Output of a DFT surrogate for real and hypothetical materials.

When a NbAl3 contact to InP(110) is calculated with ML-r²SCAN, the interface energy is 1.19 J/m².